Task: estimate the ML-DFT (r2SCAN) result for PuFe2AgPd8 (R3m, rhombohedral).
Answer: estimated band gap 0.00 eV

Task: estimate the ML-r2SCAN+rVV10 with HSE06 band edges result for an oxygen-for-iodine substitution in ReI3 (P21/m, monoclinic) (remark: further charges may be stable).
Answer: (1+/0) CTL above the VBM 0.24 eV

Q: What does ML-hybrid DFT (HSE06) give for YAu3S3(0001) surface (R-3, rhombohedral) (from the bulk band edges)?
A: The valence band maximum below the vacuum level is 6.18 eV.

Q: What does ML-DFT (r2SCAN) give for LiY7Al4Si4Ge3 (P-6m2)?
A: The enthalpy of formation is -0.75 eV/atom.

Q: What does ML-r2SCAN+rVV10 give for LiPd(10-10) (P-6m2) grown on CoPt(101) (P4/mmm) (remark: this method failed a lab check)?
A: The ideal work of separation (W_sep) is 3.42 J m-2.

Q: What does an ML model of the study of adsorption in HSE06 (starting from r2SCAN's structures) give for the (221) surface of Ca2GdNiSbPt8 (C2)?
A: The ΔE_ads(OH) at the HSE06 level is -0.86 eV.

Task: estimate the ML-DFT (r2SCAN) result for Li23Ag(CN2)12 (Cm).
Answer: shear modulus of elasticity 18.1 GPa

Q: What does ML-DFT (r2SCAN) give for the PdSi/AlGaAs2(110) interface?
A: The interfacial energy per unit area (γ_int) is 0.79 J m-2.